# Values estimated by a neural network (not first-principles results)

Calculations on tetragonal Fe6VZr (space group I4/mmm, tetragonal) with ML-r2SCAN yield a volume of 13 Å3/atom. Calculations on triclinic In12V8Sc2O41 (space group P1, triclinic) with ML-r²SCAN shifted to the HSE06 gap + SOC yield an Abbe number V_d of 23.